Every entry in this file is a machine-learned estimate of what the listed functional would return, not a calculated or measured result. Some random noise has been added.

Note on Cu3Au (111)/calcium fluoride (111) with 11.2 atoms/nm² of S between film and substrate (remark: not checked against measurements): relaxed film-substrate work of separation with ML-DFT-r2SCAN is 0.10 J/m2.
According to ML-r²SCAN+rVV10, the relaxed adhesion energy (work per area to split the interface, minimized over which surface keeps the impurity) for an interface holding a sheet density of 1.4e15 B atoms per cm² between copper (001) and molybdenum monoboride (112) (remark: this method has passed no lab check, and failed one on pairs that react) equals about 3.5 J/m2.
In this work, the work of separation after relaxation for gallium (010) on tungsten disilicide (101) with O impurities at 9.9e14 cm⁻² trapped beneath the film (remark: not checked against measurements) at the ML-DFT-r2SCAN level is 1.2 J/m2.
ML-r²SCAN+rVV10 | the silver (111)/B-terminated tantalum diboride (0001) boundary decorated with Al at 3/4 monolayer coverage (remark: this method has passed no lab check, and failed one on pairs that react) | work of separation (relaxed, with the impurity staying on whichever surface gives the lower energy) | 2.67 J/m2
For aluminum (001) deposited over C at a dose of 1.3e15 cm^-2 on molybdenum disilicide (001) (remark: not checked against measurements), the interfacial work of separation expected from ML-DFT-r2SCAN is 0.99 J/m2.
The work of adhesion (energy per area to part the interface into relaxed surfaces, leaving the impurity where the energy is lower) for the thallium (0001)/titanium carbide (001) interface with 10.0 B atoms per square nanometre (remark: not checked against measurements), according to ML-DFT-r2SCAN, is 1.2 J/m2.
Note on a layer of Pt3Sn (111) on a substrate of O-terminated PdCoO2 (0001) with 3/4 ML of O sandwiched between them (remark: not checked against measurements): relaxed film-substrate work of separation with ML-DFT-r2SCAN is 0.8 J/m2.
The short answer is that the ML-r²SCAN+rVV10 work of adhesion (energy per area to part the interface into relaxed surfaces, leaving the impurity where the energy is lower) for the interface between antimony (0001) and lanthanum oxybromide (001) containing 5.8 atoms of Mn per square nanometre (remark: this method failed a lab check: a work of adhesion's change between two substrates) is 0.3 J/m2.
Checked the ML-r²SCAN+rVV10 relaxed interfacial work of separation for the bismuth (0001)/cobalt disilicide (110) stack with N at a coverage of 1.57 ML between the layers (remark: this method has passed no lab check, and failed one on pairs that react) and got 0.91 J/m2.
The ML-r²SCAN+rVV10 number for the work of separation of the molybdenum (110)/lanthanum oxyorthosilicate (100) boundary decorated with 0.73 ML of B (remark: this method failed a lab check: a work of adhesion's change between two substrates) is 1.6 J/m2.
The entry for an overlayer of barium (110) on titanium carbide (110) with S at a coverage of 1.00 ML at the buried interface (remark: not checked against measurements) records the ML-DFT-r2SCAN interfacial work of separation as 1.15 J/m2.
